ML-r2SCAN+rVV10 predicts that a neutral Ba vacancy in BaAg2VS4 in I222 (Ba-rich) has a defect formation enthalpy ΔHf of 5.53 eV.

ML-r2SCAN+rVV10 predicts that a neutral selenium vacancy defect in terbium monoselenide in Fm-3m, cubic (Se-rich) has a defect formation enthalpy ΔHf of 4.40 eV.

ML-r2SCAN predicts that a neutral Ge vacancy in ScZrGe4 in Pmmn (Ge-rich) has a defect formation enthalpy ΔHf of 1.02 eV.

ML-PBEsol gives a neutral rhodium vacancy defect in Rh13Al12Si16 in Pm-3m, cubic (Rh-rich) a defect formation enthalpy ΔHf of 0.55 eV.

ML-r2SCAN predicts that a neutral oxygen vacancy defect in Mg2SnVO6 in P1, triclinic (O-rich) has a defect formation enthalpy ΔHf of 4.30 eV.

ML-r2SCAN predicts that a neutral yttrium vacancy defect in YFe2B2 in C2/c, monoclinic (Y-rich) has a defect formation enthalpy ΔHf of 4.37 eV.

ML-r2SCAN gives a neutral Zn vacancy in LaZn2Ge in P4/mmm (Zn-rich) a defect formation enthalpy ΔHf of 0.42 eV.

ML-r2SCAN+rVV10 gives a neutral potassium vacancy defect in K4Al4Sn15Sb5 in P3121, trigonal (K-rich) a defect formation enthalpy ΔHf of 2.18 eV.

ML-r2SCAN gives a neutral oxygen vacancy defect in SrBiTi2O6 in Fm-3m, cubic (O-rich) a defect formation enthalpy ΔHf of 4.65 eV.

ML-r2SCAN predicts that a neutral O vacancy in BiMnO(PO4) in P-1 (O-rich) has a defect formation enthalpy ΔHf of 4.07 eV.

ML-r2SCAN+rVV10 predicts that a neutral arsenic vacancy defect in Si7GeAs8 in F-43m, cubic (As-rich) has a defect formation enthalpy ΔHf of 3.05 eV.

ML-r2SCAN predicts that a neutral nitrogen vacancy defect in beta-Ca3Al2N4 (N-rich) has a defect formation enthalpy ΔHf of 4.81 eV.